Predictions of a model fitted to DFT for materials that may not exist (not simulated directly).

compound & symmetry & case & theory & remark & result \\
\hline
ZrZn/Cd$_2$SeTe(110) contact & - & - & ML-r2SCAN & - & interface energy 0.08 J m-2 \\
Rh$_3$Mg$_7$Ru & P6$_3$/mmc & neutral Mg vacancy defect (Vac$_\text{Mg}$), Mg-rich conditions & ML-r2SCAN & - & formation enthalpy 1.85 eV \\
amorphous Al68Ge32 oxide & - & - & ML-r2SCAN & a learned potential made the glass & static dielectric constant ε$_0$ 8.8 \\
Ba2Be6In7Ir2 & Immm & - & ML-r2SCAN & - & shear modulus 42.2 GPa \\